Properties predicted by machine learning

Calculations on RbMnMo2O8 [C2/m, monoclinic] with ML-HSE yield a predicted band gap of 3.3 eV.

Calculations on Co44Al28Zr18Fe10 metallic glass with ML-r²SCAN (remark: a learned potential made the glass) yield a density of 6.6 g/cm³.

With ML-HSE, we obtain for a N-for-S substitution (NS) in BaPd2S4 [P21/m, monoclinic] (remark: further charges may be stable) a transition level above valence band (0/-1) of 1.7 eV.

With ML-r²SCAN, we obtain for Sc5Si3 on top of GaN(10-10) an interface energy of -0.2 J/m².

Calculations on the (110) surface of Zr2OC2 [I4/mmm] with ML-RPBE yield an adsorption energy of CO by RPBE of -1.1 eV.

With ML-r²SCAN, we obtain for the (201) Cu8Al2Ge surface [C2/m, monoclinic] a work function of 4.6 eV.

Calculations on the LaGa0.25Sc0.75O3/PbZrO3 interface, pseudomorphic on Ba0.5Pb0.5Zr0.5Sn0.5O3(001) with an ML model of a dielectric-dependent hybrid + spin-orbit coupling (remark: this method failed a lab check) yield an electron barrier from the first layer into the second of -1.9 eV.

With ML-r²SCAN, we obtain for amorphous 63.6Ta2O5-18.2B2O3-18.2TeO2 (mol%) (remark: a learned potential made the glass) a static dielectric constant of 16.

Calculations on the Se–Mg exchange defect in Mg7ZnSe8 [P-4m2, tetragonal] (charge: 0) with ML-r²SCAN yield an energy to exchange two nearby atoms of 5.4 eV.

Calculations on the (105) Si3Ni4Bi2As3 surface [I4mm, tetragonal] with ML-RPBE yield an adsorption energy of CH3 by RPBE of 0.5 eV.

Calculations on a tetragonal BiOI(001)/cubic Cs2TeCl6(110) junction with ML-r²SCAN+rVV10 with HSE06 band edges yield a valence offset (film less substrate) of 0.0 eV.

With ML-r²SCAN+rVV10, we obtain for body-centered cubic Ta(110) on top of cubic RbF(100) (remark: this method failed a lab check) a work of separation of 0.5 J/m².

Calculations on LiBe3NOF8 [R3, rhombohedral] with ML-r²SCAN yield a mean electron mass of 27 electron masses.

Calculations on La6MnGa4Cu7 [Cmcm, orthorhombic] with ML-r²SCAN yield a plasma frequency of 2.1 eV.

With ML-PBEsol + spin-orbit coupling, we obtain for V4AuC2S [P-6m2, hexagonal] a resistivity at 300 K of 37 μΩ cm.

With ML-r²SCAN+rVV10, we obtain for Ti2In2Sn3IrO15 [P2] (at 300 K) an isotopically pure lattice thermal conductivity of 9 W/(m K).

Calculations on NaCuAl2Te4 [C2, monoclinic] with ML-r²SCAN+rVV10 yield a hole mass of 0.8 m_e.

With ML-r²SCAN+rVV10, we obtain for the (100) lead monosulfide surface [Fm-3m, cubic] an ionization potential of 4.5 eV.

Calculations on CdFe2I2 [R-3m, rhombohedral] with ML-r²SCAN+D4 yield a predicted band gap of 0.0 eV.

Calculations on C7H5CuN4S [P21/c] with ML-HSE yield a predicted band gap of 2.4 eV.

With an ML model of a dielectric-dependent hybrid + spin-orbit coupling, we obtain for the PbTiO3/BaZr0.5Sn0.5O3 interface, pseudomorphic on K0.5Ag0.5TaO3(001) (remark: this method failed a lab check) an electron barrier from the first layer into the second of 2.9 eV.

With ML-r²SCAN, we obtain for the interface between largely disordered Al3Ti and amorphous Al2O3, interfacial oxygen 7 nm⁻² (remark: a learned potential made the glass) a unrelaxed work of separation of 2.5 J/m².

With ML-r²SCAN+U, we obtain for V3(PO4)2 [Cmce] a predicted band gap of 2.8 eV.

With ML-r²SCAN with HSE06 band edges, we obtain for LaIr2 on top of GaSb(110) (remark: this method failed a lab check) an electron barrier of 0.3 eV.